Estimated by a model fitted to DFT

At the ML-estimated HSE06 hybrid DFT level, a complex of an interstitial potassium atom and calcium on the gallium site in wurtzite gallium nitride in P6_3mc, no. 186 shows a binding energy (positive if they attract) (Ca_Ga(0) + K_i(+1) → Ca_Ga–K_i(+1)) of 0.36 eV.
At the ML-HSE06 hybrid DFT level, Sr on Zr's site next to interstitial N in monoclinic ZrO2 in P21/c shows a binding energy (positive if they attract) (Sr_Zr(-2) + N_i(-1) → Sr_Zr–N_i(-3)) of 0.04 eV.
According to surrogate HSE06 hybrid DFT, a complex of an interstitial copper atom and tantalum on the cadmium site in zinc blende cadmium telluride has a binding energy (positive if they attract) (Ta_Cd(+1) + Cu_i(+1) → Ta_Cd–Cu_i(+2)) of -0.2 eV.
According to ML-estimated HSE06 hybrid DFT, a complex of an interstitial lithium atom and a nitrogen vacancy defect in orthorhombic Si2N2O (disilicon dinitride oxide) in Cmc2_1, no. 36 has a binding energy (positive if they attract) (v_N(-1) + Li_i(0) → v_N–Li_i(-1)) of 2.96 eV.
At the ML-predicted HSE06 hybrid DFT level, C on Al's site next to Fe on Al's site in theta-Al2O3 in C2/m shows a binding energy (positive if they attract) (C_Al(-2) + Fe_Al(-1) → C_Al–Fe_Al(-3)) of 0.19 eV.
According to ML-HSE06 hybrid DFT, a complex of an interstitial chlorine atom and magnesium on the germanium site in alpha-quartz germanium dioxide has a binding energy (positive if they attract) (Mg_Ge(-1) + Cl_i(+1) → Mg_Ge–Cl_i(0)) of 2.27 eV.
According to ML-estimated HSE06 hybrid DFT, a complex of an interstitial copper atom and oxygen on the carbon site in beta-silicon carbide has a binding energy (positive if they attract) (between neutral defects) of 1.92 eV.
At the ML-HSE06 hybrid DFT level, a complex of iodine on the silicon site and gallium on the silicon site in zinc blende Si0.5Ge0.5 (an ordered alloy) shows a binding energy (positive if they attract) (Ga_Si(-1) + I_Si(+3) → Ga_Si–I_Si(+2)) of 0.76 eV.
According to ML-predicted HSE06 hybrid DFT, a complex of an interstitial lithium atom and tungsten on the hafnium site in monoclinic hafnium oxide has a binding energy (positive if they attract) (W_Hf(+1) + Li_i(+1) → W_Hf–Li_i(+2)) of -0.05 eV.
At the ML-estimated HSE06 hybrid DFT level, a complex of phosphorus on the oxygen site and gallium on the silicon site in low quartz (silica) shows a binding energy (positive if they attract) (between neutral defects) of 3.59 eV.
At the ML-predicted HSE06 hybrid DFT level, Be on In's site next to Ga on P's site in zinc-blende InP in F-43m shows a binding energy (positive if they attract) (between neutral defects) of 1.43 eV.
At the surrogate HSE06 hybrid DFT level, a complex of carbon on the zinc site and carbon on the zinc site in wurtzite zinc oxide shows a binding energy (positive if they attract) (C_Zn(0) + C_Zn(+1) → C_Zn–C_Zn(+1)) of 2.63 eV.
According to estimated HSE06 hybrid DFT, a complex of an interstitial hydrogen atom and a magnesium substitutional in c-silicon has a binding energy (positive if they attract) (Mg_Si(0) + H_i(+1) → Mg_Si–H_i(+1)) of 1.27 eV.
At the estimated HSE06 hybrid DFT level, a complex of titanium on the gallium site and barium on the gallium site in beta-gallium oxide in C2/m, no. 12 shows a binding energy (positive if they attract) (Ba_Ga(-1) + Ti_Ga(+1) → Ba_Ga–Ti_Ga(0)) of 0.72 eV.
At the estimated HSE06 hybrid DFT level, a complex of zirconium on the boron site and niobium on the boron site in h-boron nitride shows a binding energy (positive if they attract) (Fermi level at the valence band's top) of -0.9 eV.
At the surrogate HSE06 hybrid DFT level, a complex of hafnium on the tin site and aluminum on the tin site in tetragonal rutile tin dioxide shows a binding energy (positive if they attract) (Al_Sn(+1) + Hf_Sn(0) → Al_Sn–Hf_Sn(+1)) of 0.28 eV.
According to ML-estimated HSE06 hybrid DFT, Ga on O's site next to interstitial Fe in bixbyite In2O3 in Ia-3 has a binding energy (positive if they attract) (Ga_O(-1) + Fe_i(+1) → Ga_O–Fe_i(0)) of 1.19 eV.
At the ML-estimated HSE06 hybrid DFT level, a complex of an interstitial hydrogen atom and fluorine on the sulfur site in 2H-tungsten disulfide in P6_3/mmc, no. 194 shows a binding energy (positive if they attract) (F_S(0) + H_i(0) → F_S–H_i(0)) of 1.37 eV.
According to ML-estimated HSE06 hybrid DFT, a complex of tin on the aluminum site and iodine on the nitrogen site in 2H-aluminum nitride has a binding energy (positive if they attract) (I_N(+2) + Sn_Al(+1) → I_N–Sn_Al(+3)) of -1.36 eV.
According to surrogate HSE06 hybrid DFT, a complex of an interstitial chromium atom and carbon on the silicon site in beta-silicon nitride has a binding energy (positive if they attract) (C_Si(-2) + Cr_i(0) → C_Si–Cr_i(-2)) of 3.11 eV.
At the ML-predicted HSE06 hybrid DFT level, a complex of rhenium on the magnesium site and phosphorus on the magnesium site in rock salt magnesium oxide shows a binding energy (positive if they attract) (P_Mg(+1) + Re_Mg(+2) → P_Mg–Re_Mg(+3)) of 0.09 eV.
At the ML-estimated HSE06 hybrid DFT level, a complex of an interstitial potassium atom and yttrium on the gallium site in zinc blende gallium antimonide in F-43m, no. 216 shows a binding energy (positive if they attract) (between neutral defects) of 0.11 eV.
According to surrogate HSE06 hybrid DFT, a complex of an interstitial hydrogen atom and magnesium on the zinc site in monoclinic InGaZnO4 (IGZO) in P2/m, no. 10 (an ordered alloy) has a binding energy (positive if they attract) (Fermi level at mid-gap) of 0.03 eV.
According to ML-predicted HSE06 hybrid DFT, Mg on C's site next to interstitial Cr in C in Fd-3m has a binding energy (positive if they attract) (Mg_C(-1) + Cr_i(+1) → Mg_C–Cr_i(0)) of 5.07 eV.